Surrogate-model predictions

[estimated HSE06 hybrid DFT] sapphire (Al2O3), defect pair of interstitial Cu and a substitutional Mo impurity at the Al site (remark: shallow levels aren't counted): transition level above valence band (0/-1) = 6.82 eV